Surrogate-model predictions

Within ML-predicted r²SCAN+rVV10, a Fm$\bar{3}$m Au(111)/F$\bar{4}$3m AgI(110) stack (remark: this method failed a lab check: work of separation) is found to have a W$_{sep}$ of 0.81 J/m².
Within ML-predicted r²SCAN+rVV10, the Pb(001)/MoSi$_{2}$(001) (molybdenum disilicide type) interface (remark: this method has passed no lab check, and failed one on pairs that react) is found to have a W$_{sep}$ of 1.42 J/m².
a Pm$\bar{3}$m SrHg(100)/Fm$\bar{3}$m Al(111) stack was studied in ML-predicted r²SCAN+rVV10, where its W$_{sep}$ equals 1.47 J/m².
Within ML-predicted r²SCAN+rVV10, a P2$_{1}$3 OsSi(110)/P$\bar{6}$2m SrP(10$\bar{1}$0) stack is found to have a W$_{sep}$ of 2.1 J/m².